# Values estimated by a neural network for known or invented materials (not first-principles results)

ML-r2SCAN+rVV10 run on amorphous Al17.4Nb10.6Ca9.8O62.3 (remark: a learned potential made the glass) finished: density ρ = 3.64 g cm⁻³
ML-r2SCAN+rVV10 run on amorphous tin-germanium-antimony-selenium (8 at.% Sn, 7 at.% Ge, 11 at.% Sb and 74 at.% Se) (remark: a learned potential made the glass) finished: density ρ = 4.70 g cm⁻³
ML-r2SCAN+rVV10 run on amorphous Hf54Ge28Al18 oxide (remark: a learned potential made the glass) finished: density ρ = 7.06 g cm⁻³
ML-r2SCAN+rVV10 run on amorphous Ti-doped La2O3 (15 cation % Ti) (remark: a learned potential made the glass) finished: density ρ = 5.99 g cm⁻³
ML-r2SCAN+rVV10 run on amorphous Y19.6Nb13.7Si1O65.7 (remark: a learned potential made the glass) finished: density ρ = 5.07 g cm⁻³
ML-r2SCAN meta-GGA run on amorphous Fe47Al35La13P5 (remark: a learned potential made the glass) finished: density ρ = 5.47 g cm⁻³
ML-r2SCAN meta-GGA run on amorphous iron-silicon-boron (58 at.% Fe, 17 at.% Si and 25 at.% B) (remark: a learned potential made the glass) finished: density ρ = 6.56 g cm⁻³
ML-r2SCAN+rVV10 run on amorphous Hf88Ta7Nb5 oxide (remark: a learned potential made the glass) finished: density ρ = 9.15 g cm⁻³